Output of a DFT surrogate:

With ML-r2SCAN meta-GGA, we obtain for Pt7Sn [Fm-3m] an intensity reflection coefficient at 633 nm of 67.5 %. Calculations on Ti3Pd [Pm-3n] with ML-r2SCAN meta-GGA yield an intensity reflection coefficient at 633 nm of 68.3 %. With ML-r²SCAN+rVV10, we obtain for B1 TbSb an intensity reflection coefficient at 633 nm of 39.3 %. With ML-r2SCAN meta-GGA, we obtain for In4LiSn2 [R-3m] an intensity reflection coefficient at 633 nm of 78.5 %. Calculations on YAgCo6O8 [Pm-3] with ML-r2SCAN meta-GGA yield an intensity reflection coefficient at 633 nm of 23.9 %. With ML-r2SCAN meta-GGA, we obtain for Pr2AlC [R-3m] an intensity reflection coefficient at 633 nm of 48.5 %. Calculations on TaRhIrGa [I-4m2] with ML-r2SCAN meta-GGA yield an intensity reflection coefficient at 633 nm of 51.2 %. With ML-r2SCAN meta-GGA, we obtain for Ag2Pt4AlLa [Amm2] an intensity reflection coefficient at 633 nm of 57.8 %.